Machine-learning estimates, not calculations

Sr(111)/Mo2N(100) (anti-anatase structure) by ML-estimated r2SCAN+rVV10 (remark: this method has passed no lab check, and failed one on pairs that react) -> W_sep 1.76 J m-2
Fm-3m CeO2(110) grown on R-3m NaTmS2(10-14) by ML-estimated r2SCAN+rVV10 -> W_sep 1.26 J m-2
Cmcm Zr3AlN(021) grown on Pm-3m LuPd(100) by ML-estimated r2SCAN+rVV10 -> W_sep 3.45 J m-2
P4/nmm PrOI(001) grown on Imma SiB3(100) by ML-estimated r2SCAN+rVV10 -> W_sep 0.43 J m-2
P6/mmm LaZn5(11-21) on Pbcn W2C(010) by ML-estimated r2SCAN+rVV10 -> W_sep 3.65 J m-2
Pnma ZrPtGe(001) grown on P6_3/mmc Ti2AlC(0001) by ML-estimated r2SCAN+rVV10 -> W_sep 4.34 J m-2
I4/mmm MoSi2(110) grown on Cmcm CaAg(010) by ML-estimated r2SCAN+rVV10 -> W_sep 2.03 J m-2
Pm-3m SrHg(100) grown on P6_3/mmc Hf(10-11) by ML-estimated r2SCAN+rVV10 -> W_sep 2.41 J m-2